Predictions of a model fitted to DFT for possibly hypothetical materials (not first-principles results).

Task: estimate the ML-r2SCAN result for monoclinic Ca₃Ag₄Sn₄ [No. 12].
Answer: reflectance (650 nm) 47 %

Q: What does ML-r2SCAN+rVV10 give for Sr2NiAl [R3m]?
A: The reflectance (650 nm) is 60 %.

Task: estimate the ML-r2SCAN result for cubic Ni₂DyGe [No. 229].
Answer: reflectance (650 nm) 60 %

Task: estimate the ML-r2SCAN result for rhombohedral Y₈CuSe₃S₃ [No. 166].
Answer: reflectance (650 nm) 51 %

Task: estimate the ML-r2SCAN result for orthorhombic Sr₃PtMg₂ [No. 65].
Answer: reflectance (650 nm) 55 %

Task: estimate the ML-r2SCAN result for Mg2RuIn [Immm].
Answer: reflectance (650 nm) 44 %

Task: estimate the ML-r2SCAN result for RbGaC9Te2 [P21/c].
Answer: reflectance (650 nm) 28 %

Task: estimate the ML-r2SCAN result for SiCaZnGe2 [I-4m2].
Answer: reflectance (650 nm) 49 %

Q: What does ML-r2SCAN give for Hf10Mo2C3N8 [I4/mmm]?
A: The reflectance (650 nm) is 64 %.

Q: What does ML-r2SCAN+rVV10 give for monoclinic BaRhSb [No. 12]?
A: The reflectance (650 nm) is 46 %.

Task: estimate the ML-r2SCAN result for trigonal CaIn₂Ge₂ [No. 164].
Answer: reflectance (650 nm) 51 %

Task: estimate the ML-r2SCAN result for orthorhombic Zr₂Nb₄Cd₂Co₁₁Au [No. 59].
Answer: reflectance (650 nm) 57 %

Q: What does ML-r2SCAN give for orthorhombic MgNi₁₀Ge₂ [No. 65]?
A: The reflectance (650 nm) is 66 %.

Q: What does ML-r2SCAN give for Sc6MnIr5 [Cmmm]?
A: The reflectance (650 nm) is 62 %.

Q: What does ML-r2SCAN give for orthorhombic La₆Au₅Ge [No. 58]?
A: The reflectance (650 nm) is 60 %.

Task: estimate the ML-r2SCAN result for Pd8In2Si [C2/m].
Answer: reflectance (650 nm) 60 %

Task: estimate the ML-r2SCAN result for cubic Cu₃In [No. 221].
Answer: reflectance (650 nm) 76 %

Task: estimate the ML-r2SCAN result for orthorhombic Ag₂Au₃In₂ [No. 71].
Answer: reflectance (650 nm) 81 %

Task: estimate the ML-r2SCAN result for monoclinic Sr₄Cu₂Zn₃ [No. 12].
Answer: reflectance (650 nm) 70 %

Q: What does ML-r2SCAN give for cubic Ce₅Mg₂₄ [No. 217]?
A: The reflectance (650 nm) is 70 %.

Q: What does ML-r2SCAN give for rhombohedral F₈IrAu₄ [No. 166]?
A: The reflectance (650 nm) is 14 %.

Task: estimate the ML-r2SCAN result for monoclinic Nb₇Cd₂Cu₂₁Rh [No. 8].
Answer: reflectance (650 nm) 61 %

Q: What does ML-r2SCAN give for tetragonal ZrPdHg₂ [No. 123]?
A: The reflectance (650 nm) is 50 %.

Task: estimate the ML-r2SCAN result for rhombohedral Co₄SnSb [No. 160].
Answer: reflectance (650 nm) 57 %